Properties predicted by machine learning for real and hypothetical materials (not simulated directly).

At the ML-r2SCAN level, Ni<sub>4</sub>Ce<sub>4</sub>Si<sub>3</sub> [C2/c] shows an intraband plasma frequency of 1.38 eV.

At the ML-r2SCAN+rVV10 with HSE06 band edges level, a Bi antisite on the Y site in BiYSe<sub>3</sub> [R3m] (remark: further charges may be stable) shows an E(0/+1) - E<sub>VBM</sub> of 0.01 eV.

At the ML-r2SCAN+rVV10 level, S<sub>18</sub>H<sub>14</sub>F<sub>2</sub>N<sub>2</sub>Si [P-1] shows an average electron effective mass of 4.2 m_e.

According to ML-r2SCAN with HSE06's shift, a-Si<sub>0.41</sub>Hf<sub>0.38</sub>La<sub>0.21</sub>O<sub>x</sub> (remark: a learned potential made the glass; this method failed a lab check) has an estimated optical band gap E<sub>g</sub> from the Tauc plot of 6.05 eV.